# Learned estimates of DFT results

With ML-HSE06, we obtain for Ag on the Y site (AgY) in YSi₃N₅ (P2₁2₁2₁, No. 19) (remark: further charges may be stable) a transition level ε(0/−1) measured from the VBM of 1.16 eV.